Surrogate-model predictions

{"compound": "boron monoarsenide", "space_group": "#216", "system": "nitrogen diffusing interstitially, zinc-blende, q = 0", "method": "surrogate DFT (r2SCAN)", "migration barrier [eV]": 1.48}
{"compound": "calcium difluoride", "space_group": "#225", "system": "nickel diffusing interstitially, fluorite-type, q = +1", "method": "ML-estimated DFT (r2SCAN)", "migration barrier [eV]": 1.81}
{"compound": "tungsten disulphide", "space_group": "#194", "system": "chlorine diffusing interstitially, bulk 2H, q = +1", "method": "surrogate DFT (r2SCAN)", "migration barrier [eV]": 0.85}
{"compound": "stannic oxide", "space_group": "#136", "system": "bromine diffusing interstitially, rutile, q = -1", "method": "estimated DFT (r2SCAN)", "migration barrier [eV]": 0.32}
{"compound": "carborundum", "space_group": "#216", "system": "silicon-vacancy-assisted migration of silicon-site tin, 3C, q = +2", "method": "surrogate DFT (r2SCAN)", "migration barrier [eV]": 7.29}
{"compound": "zinc(II) selenide", "space_group": "#216", "system": "zinc-vacancy-assisted migration of zinc-site tin, zinc-blende, q = 0", "method": "estimated hybrid DFT (HSE06)", "migration barrier [eV]": 1.66}
{"compound": "gallia", "space_group": "#12", "system": "gallium-vacancy-assisted migration of gallium-site sodium, β-phase, q = -5", "method": "surrogate DFT (r2SCAN)", "migration barrier [eV]": 1.9}
{"compound": "gallium(III) nitride", "space_group": "#186", "system": "ruthenium diffusing interstitially, wurtzite, q = +4", "method": "ML-estimated DFT (r2SCAN)", "migration barrier [eV]": 2.12}
{"compound": "stannous oxide", "space_group": "#129", "system": "molybdenum diffusing interstitially, tetragonal, q = +2", "method": "ML-estimated hybrid DFT (HSE06)", "migration barrier [eV]": 1.1}
{"compound": "lithium metatantalate", "space_group": "#161", "system": "sulfur diffusing interstitially, rhombohedral, q = 0", "method": "estimated hybrid DFT (HSE06)", "migration barrier [eV]": 0.81}
{"compound": "titania", "space_group": "#141", "system": "oxygen-vacancy-assisted migration of oxygen-site selenium, anatase, q = +2", "method": "ML-DFT (r2SCAN)", "migration barrier [eV]": 2.14}
{"compound": "Y3Al5O12", "space_group": "Ia-3d", "system": "Ge migration by the interstitial mechanism, garnet, charge +2", "method": "estimated DFT (r2SCAN)", "migration barrier [eV]": 1.01}